Surrogate-model predictions

Formula & Case & Functional & Remark & Result \\
\hline
beta-Si3N4 & Sn_Si-Be_i complex & estimated HSE06 & shallow levels aren't counted & transition level for +2/0 relative to the VBM 2.4 eV \\
bulk 2H-WS2 & nearest-neighbor pair of carbon at a sulfur site and aluminum on the tungsten site & surrogate HSE06 & shallow levels aren't counted & transition level above valence band (-2/-3) 1.03 eV \\